compound  functional  remark  work of separation [J/m2]
bilayer ZrTeSe  ML-r2SCAN+rVV10  this method failed a lab check  0.29